These calculated values have been blurred a little, so none is exact.

The entry for the 2D heterostructure gallium selenide/tellurium dioxide records the approximate r2SCAN+rVV10 with HSE06 band edges electron barrier from the lower sheet into the upper as about -0.8 eV.
For the electron barrier from the lower sheet into the upper of HfSe3 on PtSe2, approximate r2SCAN+rVV10 with HSE06 band edges yields -0.53 eV.
The electron barrier from the lower sheet into the upper for ZnPS3 on In2Se3-oct, according to approximate r2SCAN+rVV10 with HSE06 band edges, is about 2.43 eV.
What does approximate r2SCAN+rVV10 with HSE06 band edges give for the electron barrier from the lower sheet into the upper of the 2D heterostructure boron nitride/molybdenum ditelluride? about 2.3 eV.
The short answer is that the approximate r2SCAN+rVV10 with HSE06 band edges electron barrier from the lower sheet into the upper for MoSTe on MoSe2 is 0.3 eV.
Using approximate r2SCAN+rVV10 with HSE06 band edges, we find that the electron barrier from the lower sheet into the upper for the 2D heterostructure bismuth oxychloride/tungsten sulfoselenide is about -0.7 eV.
For the 2D heterostructure zirconium nitride iodide/zirconium nitride chloride, the electron barrier from the lower sheet into the upper expected from approximate r2SCAN+rVV10 with HSE06 band edges is 0.19 eV.
For the 2D heterostructure zirconium disulfide/W$_{0.25}$Mo$_{0.75}$Te$_2$ (remark: unreliable, as it has next to no gap), the electron barrier from the lower sheet into the upper at the approximate r2SCAN+rVV10 with HSE06 band edges level of theory is -1.28 eV.
Approximate r2SCAN+rVV10 with HSE06 band edges predicts the electron barrier from the lower sheet into the upper for GeBi2Te4 on In2Se3-tet to be -0.66 eV.
The electron barrier from the lower sheet into the upper for SnSe2 on ZrNCl, according to approximate r2SCAN+rVV10 with HSE06 band edges, is about -0.59 eV.
Approximate r2SCAN+rVV10 with HSE06 band edges electron barrier from the lower sheet into the upper for the 2D heterostructure platinum disulfide/WSeTe: about -1.72 eV.
Using approximate r2SCAN+rVV10 with HSE06 band edges, we find that the electron barrier from the lower sheet into the upper for the 2D heterostructure phosphorene/molybdenum sulfide selenide is about 0.48 eV.
Here the electron barrier from the lower sheet into the upper for the 2D heterostructure W$_{0.75}$Mo$_{0.25}$S$_2$/MoSi$_2$N$_4$ is given by approximate r2SCAN+rVV10 with HSE06 band edges as -0.3 eV.
Next is the 2D heterostructure aluminum oxychloride/W$_{0.25}$Mo$_{0.75}$S$_2$, where approximate r2SCAN+rVV10 with HSE06 band edges puts the electron barrier from the lower sheet into the upper at about 2.55 eV.
Based on approximate r2SCAN+rVV10 with HSE06 band edges, the electron barrier from the lower sheet into the upper for the 2D heterostructure hafnium triselenide/In2Se3-oct (remark: unreliable, as it has next to no gap) is estimated at 0.7 eV.
Entry for the 2D heterostructure molybdenum disulfide/gallium(II) sulfide: approximate r2SCAN+rVV10 with HSE06 band edges electron barrier from the lower sheet into the upper = about -0.5 eV.
With the approximate r2SCAN+rVV10 with HSE06 band edges functional, the electron barrier from the lower sheet into the upper for the 2D heterostructure mercuric iodide/Sb$_2$Te$_2$Se works out to about 0.70 eV.
